Learned estimates of DFT results for known or invented materials.

We ran ML-r²SCAN on the Al impurity in Ru at T = 650 K and found that its free energy of solute segregation to grain boundaries is -0.36 eV.
We ran ML-r²SCAN on B in Rh at 550 K and found that its free energy of solute segregation to grain boundaries is -1.20 eV.
We ran ML-r²SCAN on Sb in Ru at 400 K and found that its free energy of solute segregation to grain boundaries is -0.82 eV.
We ran ML-r²SCAN on the H impurity in Ag at T = 900 K and found that its free energy of solute segregation to grain boundaries is 0.01 eV.
When the Re impurity in Al at T = 400 K is calculated with ML-r²SCAN, the free energy of solute segregation to grain boundaries is -0.31 eV.
When Rh in Cu at 800 K is calculated with ML-r²SCAN, the free energy of solute segregation to grain boundaries is -0.13 eV.
When the V impurity in Pd at T = 850 K is calculated with ML-r²SCAN, the free energy of solute segregation to grain boundaries is -0.07 eV.
We ran ML-r²SCAN on the Br impurity in Ni at T = 650 K and found that its free energy of solute segregation to grain boundaries is -1.26 eV.